# Approximate values from a learned model for materials that may not exist (not calculations)

Task: estimate the ML-r²SCAN+rVV10 result for 2L-ThAs3 (remark: this method failed a lab check).
Answer: work of separation 0.375 J/m²

Task: estimate the ML-DFT-r2SCAN result for Ac2Zr2O7 in Fd-3m.
Answer: electronic permittivity by r2SCAN 4.36

Task: estimate the ML-HSE06 + spin-orbit coupling result for the Al0.1875Ga0.8125As0.25P0.75/Al0.125In0.875As heterojunction, coherently strained to (001)-oriented GaAs (remark: this method failed a lab check).
Answer: hole barrier from the first layer into the second -0.53 eV

Task: estimate the ML-r²SCANh result for Ca3Eu3Lu4Nb4O22 in R-3m.
Answer: formation energy -3.43 eV/atom

Task: estimate the ML model of a learned potential result for amorphous As45Al40Sr15 oxynitride with 20% N.
Answer: density 3.76 g/cm³

Task: estimate the ML-r²SCAN+rVV10 result for amorphous S63Al37 oxynitride with 58% N (remark: a learned potential made the glass).
Answer: density 3.24 g/cm³

Q: What does ML-DFT-r2SCAN give for Zr3Co3Sb3H2 in P-62m?
A: The estimated band gap is 0.00 eV.

Task: estimate the ML-r²SCAN with HSE06 band edges result for interstitial O in YInO3 in Pnma (remark: further charges may be stable).
Answer: transition level above valence band (+1/0) 0.77 eV

Task: estimate the ML-HSE06 + spin-orbit coupling result for the Ga0.6875Al0.3125As/Zn0.1875Cd0.3125Mg0.5S heterojunction, coherently strained to (110)-oriented Ge (remark: this method failed a lab check).
Answer: hole barrier from the first layer into the second 1.93 eV

Task: estimate the ML-DFT-HSE06 result for a (0 0 1)-oriented surface of Lu2Zn4HfO4S5 in I-4m2 (from the bulk band edges).
Answer: ionization energy 6.71 eV

Task: estimate the ML-r²SCAN with hybrid band edges result for amorphous La0.7Ga0.3O1.5 on AlGaAs2 (remark: a learned potential made the glass; this method failed a lab check).
Answer: electron barrier 1.09 eV

Q: What does ML-DFT-r2SCAN give for Tb2Ni3As5 in Aem2?
A: The phonon-limited resistivity at 300 K is 44.5 μΩ cm.

Task: estimate the ML-DFT-HSE06 result for the point defect N_{S} in TbPS4 (terbium orthothiophosphate) in I41/acd (remark: further charges may be stable; 4f levels left out).
Answer: transition level above valence band (0/-1) 0.76 eV

Task: estimate the ML model of the study of a defect (r²SCAN, against HSE06's band edges) result for the point defect Zn_{i} in Lu3AlO6 in R-3 (remark: further charges may be stable).
Answer: defect's formation energy in mid-gap, under the growth that favours it 2.87 eV

Task: estimate the ML model of the study of a defect (r²SCAN, against HSE06's band edges) result for the point defect Mg_{i} in CuTaO3 in R-3c (remark: further charges may be stable).
Answer: defect's formation energy in mid-gap, under the growth that favours it 3.60 eV

Q: What does ML-DFT-r2SCAN give for Y2Ru3Si in R-3m?
A: The plasma frequency is 3.72 eV.

Task: estimate the ML-DFT-r2SCAN result for NaNbO3 (sodium metaniobate) in P63/mmc.
Answer: bulk modulus 118 GPa

Task: estimate the ML-r²SCAN+rVV10 result for amorphous Sn73In14Al13 oxide (remark: a learned potential made the glass).
Answer: density 6.32 g/cm³

Task: estimate the ML-DFT-r2SCAN result for a neutral Ni vacancy in SrNi in Cmcm (Ni-rich).
Answer: formation energy 0.33 eV

Task: estimate the ML-DFT-r2SCAN result for the (101) surface of Sn5Te2S8 in P-4.
Answer: surface energy 0.30 J/m2

Q: What does ML-r²SCAN+rVV10 give for Pm-3m SrTl(110) on I4/mmm MoGe2(101) (remark: this method failed a lab check)?
A: The work of separation is 1.92 J/m².

Task: estimate the ML-r²SCAN with HSE06 band edges result for Hf2Si deposited on InGaAs2(110) (remark: this method failed a lab check).
Answer: electron barrier -0.16 eV

Q: What does ML-r²SCAN+rVV10 give for amorphous SiO2-Y2O3-Al2O3 (molar ratio 69.3:23.5:7.2) (remark: a learned potential made the glass)?
A: The Young's modulus is 90 GPa.

Q: What does ML-DFT-r2SCAN give for the (100) surface of NbWRu4ZnSn in P4/mmm?
A: The surface energy is 2.08 J/m2.

Task: estimate the ML-r²SCAN+rVV10 result for amorphous Si65H35 at 1.778 g/cm³ (remark: a learned potential made the glass).
Answer: formation energy 0.20 eV/atom

Q: What does an ML model of a dielectric-dependent hybrid + spin-orbit coupling give for the β-Ga1.75In0.25O3/β-Ga1.25Al0.75O3 heterojunction, coherently strained to (001)-oriented β-Fe2O3 (remark: this method failed a lab check)?
A: The hole barrier from the first layer into the second is 0.04 eV.

Q: What does ML-DFT-HSE06 give for the (100) surface of SnSe2 in Fdd2 (from the bulk band edges)?
A: The ionization energy is 6.51 eV.

Task: estimate the ML-r²SCAN+U result for K2ZnP2O7 in P-421m.
Answer: bulk modulus 50.9 GPa

Task: estimate the ML-r²SCAN+rVV10 result for amorphous Nb2O5-Ta2O5-HfO2 (molar ratio 64.2:19.3:16.5) (remark: a learned potential made the glass).
Answer: density 5.17 g/cm³

Task: estimate the ML-r²SCANh result for La3GaO6 in Cmc21.
Answer: static dielectric constant 16.5

Task: estimate the ML-r²SCAN+rVV10 result for the Nb(110)/Nb2C(01−12) interface (remark: this method failed a lab check).
Answer: work of separation 3.96 J/m²

Task: estimate the ML-r²SCAN+rVV10 with HSE06 band edges result for the Sr(0001)/MgO(100) interface, lattice match 2 (remark: this method failed a lab check).
Answer: electron barrier 2.19 eV